# Neural-network predictions for possibly hypothetical materials (not first-principles results)

Bi₂Ba₂Se₅ (Ima2); ML-r²SCAN+rVV10; mh: 0.40 mₑ
amorphous As22Si12Se48Te18; ML-HSE (remark: a learned potential made the glass); predicted bandgap without tail states: 2.07 eV
P2/c zinc tungstate (010) on a Pm-3m barium stannate (110) substrate, lattice match 3; ML-r²SCAN+rVV10 with HSE06 band edges; VBM of ZnWO₄ relative to BaSnO₃: -0.28 eV
YLiSi (P4/nmm); ML-r²SCAN; bulk elastic modulus: 62 GPa
NbLaO₄ (P3₁21); ML-HSE; clamped-ion dielectric permittivity ε(∞): 3.73
crystalline Hf₃NbC₄ electrode on a-ZrO₂, with 7 interfacial O atoms per nm²; ML-r²SCAN (remark: a learned potential made the glass; this method failed a lab check); EWF: 3.58 eV
TiSm₂O₅ (C2/c); ML-r²SCAN; G: 54 GPa
amorphous 56.2SiO₂–18.4ZrO₂–17.3BaO–8.1Al₂O₃ (mol%); ML-r²SCAN+rVV10 (remark: a learned potential made the glass); formation energy: -3.20 eV per atom